Co(0001)/Pt2Si(112) / ML-r²SCAN+rVV10 (remark: this method failed a lab check) / work of separation 3.60 J/m²
Sb(0001) on Al-ended Nb2AlC(0001) (211 MAX structure) / ML-r²SCAN+rVV10 (remark: this method failed a lab check) / work of separation 1.08 J/m²
Rh(001)/AlN(11−20) / ML-r²SCAN+rVV10 (remark: this method failed a lab check) / work of separation 2.72 J/m²
Ir(111)/WSi2(110) / ML-r²SCAN+rVV10 (remark: this method failed a lab check) / work of separation 5.20 J/m²
Pd(111) on ZrN(110) (rock salt structure) / ML-r²SCAN+rVV10 (remark: this method failed a lab check) / work of separation 3.86 J/m²
Co(0001)/MgGa2O4(001) / ML-r²SCAN+rVV10 (remark: this method failed a lab check) / work of separation 1.04 J/m²
NiAl(110)/Si-terminated Mo3Si(110) / ML-r²SCAN+rVV10 (remark: this method failed a lab check) / work of separation 3.15 J/m²
Os(0001)/BiOCl(001) / ML-r²SCAN+rVV10 (remark: this method failed a lab check) / work of separation 0.52 J/m²